Output of a DFT surrogate for real and hypothetical materials (not calculations).

ML-r2SCAN+rVV10 with HSE06 band edges run on Bi2Se3 monolayer supported on Pd(111) (remark: this method failed a lab check) finished: electron barrier = -0.49 eV